monoclinic RbLiPbS₂ (space group C2/m, monoclinic) was studied in ML-r2SCAN+rVV10, where its bulk modulus equals 24 GPa.
A sulfur-on-cadmium antisite (SCd) in orthorhombic Cd₂ZnS₃ (space group Cmc2₁, orthorhombic) was studied in ML-r2SCAN with HSE06 band edges (remark: further charges may be stable), where its transition level above valence band (+1/0) equals 0.7 eV.
trigonal SrRuTaO₆ (space group P312, trigonal) (at 300 kelvin) was studied in ML-r²SCAN, where its isotopically pure lattice thermal conductivity equals 4 W/(m K).
Pd and Ca on each other's sites in CaSc2TiPd12 (space group Pnma) (charge: 0) was studied in ML-r²SCAN, where its energy to exchange two nearby atoms equals 1.2 eV.
Within ML-r2SCAN+rVV10, amorphous W55Si45 oxide (remark: a learned potential made the glass) is found to have a Young's modulus of 42 GPa.
A (001) slab of triclinic Mn₃B₄(N₂H₄)₂(OH)₂S₈ (space group P1̄, triclinic) (from the bulk band edges) was studied in ML-r2SCAN+rVV10, where its ionization energy equals 4.8 eV.
Within ML-r²SCAN, tetragonal BaCr₂SnS₅ (space group I4/mmm, tetragonal) is found to have a phonon-limited resistivity at 300 K of 116 μΩ cm.
melt-quenched amorphous Ge₀.₃₉Al₀.₃₇La₀.₂₄O₁.₅N₀.₁₃ was studied in an ML model of a learned potential, where its density equals 4.3 g/cm³.
the a-Al₂O₃/largely disordered BeZr interface was studied in ML-r²SCAN (remark: a learned potential made the glass), where its unrelaxed work of separation equals 3.9 J/m².
Within ML-r²SCAN, cubic NaTi₂IrO₆ (space group Fm3̄m, cubic) is found to have a static dielectric constant of 79.
tetragonal Nb₃Se₂S₄ (space group P4₂/n, tetragonal) was studied in ML-PBEsol, where its formation energy equals -1.0 eV per atom.
A (123) slab of orthorhombic Ba₂SrGe₂ (space group Immm, orthorhombic) was studied in ML-r²SCAN, where its surface energy equals 0.5 J/m².
a film of trigonal Ta₂C(0001) on cubic K₂Se(111) was studied in ML-r2SCAN+rVV10 with HSE06 band edges (remark: this method failed a lab check), where its electron barrier equals 0.2 eV.
Within ML-HSE06, an oxygen interstitial (Oᵢ) in orthorhombic K₂ZnO₃ (space group Cmc2₁, orthorhombic) (remark: further charges may be stable) is found to have a transition level above valence band (0/-1) of 2.0 eV.
Within ML-r²SCAN, the (110) surface of K2CdGeS4 (space group Pmn21) (from the bulk band edges) is found to have an ionization energy of 4.3 eV.
melt-quenched amorphous Ga₁₀Ge₁₂S₇₈ (at.%) was studied in an ML model of a learned potential, where its density equals 2.4 g/cm³.
the P impurity in Cu at T = 500 K was studied in ML-r²SCAN, where its free energy of segregation to grain boundaries equals -0.9 eV.
Within ML-r2SCAN+rVV10 with HSE06 band edges, the monoclinic HfS₃(001)/SiO₂(100) [P4₃2₁2] heterojunction is found to have a valence offset (film less substrate) of 2.1 eV.
NdTh9MoAs3N12 (space group R3m) was studied in ML-r²SCAN (remark: 4f levels left out), where its estimated band gap equals 0.8 eV.
triclinic RbRuOF₅ (space group P1, triclinic) was studied in ML-r²SCAN, where its shear modulus equals 8 GPa.
Within ML-r²SCAN, BaCaHfZrO6 (space group F-43m) is found to have an electron effective mass of 0.6 electron masses.
the AlAsP (P content 43.75%)/In₀.₆₂₅Al₀.₃₇₅As₀.₂₅P₀.₇₅ interface grown on In₀.₀₁₂Al₀.₉₈₈As(110) was studied in ML-HSE06 + spin-orbit coupling (remark: this method failed a lab check), where its hole barrier from the first layer into the second equals -0.3 eV.
Within ML-r²SCAN, tetragonal Y₃InO (space group P4/nmm, tetragonal) is found to have a shear modulus of 40 GPa.
the InAlAs (In content 75%)/GaAsP (P content 25%) interface grown on GaAs(001) was studied in ML-HSE06 + spin-orbit coupling (remark: this method failed a lab check), where its electron barrier from the first layer into the second equals 0.4 eV.